Task: estimate the ML-r2SCAN+rVV10 result for P63/mmc InSe(0001) on Fm-3m CaF2(111) (remark: this method failed a lab check).
Answer: work of separation 0.2 J/m²

Task: estimate the ML model of the study of adsorption in HSE06 (starting from r2SCAN's structures) result for zirconium dialuminide(116) surface (#141).
Answer: adsorption energy of H by HSE06 -0.9 eV

Task: estimate the ML model of the study of adsorption in HSE06+D4 (starting from r2SCAN's structures) result for Ti$_2$WAl(001) surface (#123).
Answer: adsorption energy of OH by HSE06+D4 -1.9 eV

Task: estimate the ML-RPBE result for the (100) surface of Ca3BC17 (Amm2).
Answer: adsorption energy of N by RPBE 0.2 eV

Q: What does ML-r2SCAN+rVV10 with HSE06 band edges give for the tetragonal TaNi$_2$(110)/orthorhombic Ag$_2$SiO$_3$(011) interface (remark: this method failed a lab check)?
A: The electron barrier is 0.3 eV.

Task: estimate the ML-r2SCAN+rVV10 with HSE06 band edges result for Sb substituting for Ge in Mg$_2$GeSiP$_4$ (#82) (defect formation energy minimized over growth conditions) (remark: further charges may be stable).
Answer: formation energy with Fermi level in mid gap 1.0 eV

Q: What does an ML model of a learned potential give for non-crystalline Ge$_{0.65}$Ta$_{0.35}$O$_{1.528}$N$_{0.431}$?
A: The density is 5.1 g/cm³.

Task: estimate the ML-r2SCAN+rVV10 result for amorphous La78C14Ge8 oxide (remark: a learned potential made the glass).
Answer: formation energy -3.4 eV/atom